Compound, Space group, System, Theory, Remark, Result
BeCr2N3, P-3m1, "neutral N vacancy, N-rich", ML-r2SCAN, -, defect formation energy 0.71 eV
BaZrO3/KNbO3 interface (substrate: K0.5Na0.5NbO3(001)), -, -, an ML model of a dielectric-dependent hybrid+SOC, this method failed a lab check, hole barrier from the first layer into the second -0.19 eV
HgAs4 (mercury arsenide), "P2_12_12_1, no. 19", -, ML-r2SCAN, -, shear modulus 16.6 GPa
CoRhGe2 (cobalt rhodium germanide), "C2/m, no. 12", -, ML-r2SCAN, -, predicted band gap 0.00 eV
Re(10-10) contact to 1L GaSe, -, -, ML-r2SCAN+rVV10 with HSE06 band edges, this method failed a lab check, electron barrier 1.12 eV
BaBeTe2, P-4m2, "neutral Te vacancy, Te-rich", ML-r2SCAN+rVV10, -, defect formation energy 3.15 eV
Au(110) contact to 1L WSSe (Se side down), -, -, ML-r2SCAN+rVV10, -, unrelaxed work of separation 0.73 J/m²
glassy P16Te71Se13, -, -, ML-r2SCAN with HSE06's shift, a learned potential made the glass; this method failed a lab check, predicted Tauc gap 0.56 eV